Neural-network predictions for known or invented materials (not first-principles results)

V₃Pd contact on diamond(100)
functional: ML-DFT (r2SCAN)
energy per unit interface area: 3.3 J/m2

a-SiO₂ covered by Ca₃Ag
functional: ML-DFT (r2SCAN)
remark: a learned potential made the glass
work per unit area to separate the interface without relaxation: 2.9 J/m2